Estimated by a model fitted to DFT

Task: estimate the ML-estimated HSE06 result for the 1NN complex of Fe occupying one Hf site with an extra Na atom between lattice sites in monoclinic HfO2.
Answer: equilibrium binding energy at mid-gap 0.71 eV

Task: estimate the ML-predicted HSE06 result for interstitial Be and the La-on-Ga substitution on neighbouring sites in cubic GaAs.
Answer: charge-conserving binding energy for La_Ga(0) + Be_i(+2) → La_Ga–Be_i(+2) 0.29 eV

Task: estimate the ML-HSE06 result for zinc replacing a silicon atom paired with a sodium atom at an interstitial site in low quartz (SiO2).
Answer: binding energy (positive if they attract) (Zn_Si(-2) + Na_i(+1) → Zn_Si–Na_i(-1)) 2.64 eV

Q: What does ML-predicted HSE06 give for a Li_i interstitial beside a Be_i interstitial in monoclinic ZrO2?
A: The binding energy for all-neutral constituents is 0.44 eV.

Task: estimate the surrogate HSE06 result for a complex of the O_C substitutional defect and Se substituting for C at nearest-neighbour separation in 4H-SiC.
Answer: fixed-charge binding energy (q = +1) 1.16 eV

Q: What does ML-HSE06 give for the Al_B-Lu_B pair in h-BN (space group P63/mmc)?
A: The pair binding energy (Al_B(-2) + Lu_B(0) → Al_B–Lu_B(-2)) is 1.01 eV.

Task: estimate the ML-estimated HSE06 result for the K_Hf-Ta_Hf complex in HfZrO4 (space group Pc) (an ordered alloy).
Answer: binding energy (positive if they attract) (Fermi level at the conduction band's bottom) -1.01 eV

Task: estimate the ML-predicted HSE06 result for Cd on Al's site next to Mg on Al's site in α-Al2O3 (space group R-3c).
Answer: complex binding energy for total charge -2 -0.47 eV

Q: What does ML-HSE06 give for As at a site normally held by Ga paired with Cl occupying one N site at nearest-neighbour distance in wurtzite GaN?
A: The binding energy (positive if they attract) (As_Ga(+2) + Cl_N(+2) → As_Ga–Cl_N(+4)) is -2.02 eV.

Q: What does ML-predicted HSE06 give for the first-neighbour pair formed by a single Na interstitial and a vacant N site in 2H-AlN?
A: The charge-conserving binding energy for v_N(-1) + Na_i(+1) → v_N–Na_i(0) is 2.04 eV.

Q: What does surrogate HSE06 give for one Sc atom in place of a host Si atom directly beside Te on the Si sublattice in diamond cubic Si?
A: The binding energy with pair and constituents neutral is 1.99 eV.

Q: What does ML-HSE06 give for Sc substituting for Ti adjacent to Mg at a site normally held by Ti in rutile TiO2?
A: The energy lowering upon pairing, Mg_Ti(0) + Sc_Ti(0) → Mg_Ti–Sc_Ti(0) is 0.43 eV.

Task: estimate the ML-predicted HSE06 result for zinc substituting for indium paired with a copper interstitial in cubic In2O3.
Answer: binding energy (positive if they attract) (Zn_In(0) + Cu_i(+2) → Zn_In–Cu_i(+2)) 1.5 eV

Task: estimate the ML-estimated HSE06 result for a complex of boron at a carbon site and a nitrogen atom at an interstitial site in diamond.
Answer: binding energy of the complex formed via B_C(-1) + N_i(-1) → B_C–N_i(-2) -0.93 eV

Task: estimate the ML-predicted HSE06 result for F on O's site next to O on N's site in orthorhombic Si2N2O.
Answer: binding energy of the pair in charge state +2 -0.67 eV

Q: What does ML-predicted HSE06 give for the Hf_Mg-Cl_i pair in MgO (space group Fm-3m)?
A: The binding energy (attraction positive) for Hf_Mg(+2) + Cl_i(0) → Hf_Mg–Cl_i(+2) is 0.25 eV.

Task: estimate the surrogate HSE06 result for Ge on In's site next to interstitial Be in zinc-blende InP (space group F-43m).
Answer: binding energy (positive if they attract) (Fermi level at mid-gap) -0.67 eV

Task: estimate the ML-HSE06 result for substitutional Ag on the Zn sublattice next to an As atom occupying a Zn site in zincite (ZnO).
Answer: binding energy for Ag_Zn(-1) + As_Zn(+1) → Ag_Zn–As_Zn(0) 0.73 eV

Task: estimate the surrogate HSE06 result for the Cr_i-O_i pair in β-Ga2O3.
Answer: complex binding energy with E_F at the host's own trapped hole's level -0.96 eV

Task: estimate the ML-estimated HSE06 result for a nearest-neighbor pair of an extra, interstitial oxygen atom and selenium at a silicon site in SiGe, ordered as zinc blende (the real alloy is random).
Answer: association energy for Se_Si(+2) + O_i(0) → Se_Si–O_i(+2) 0.17 eV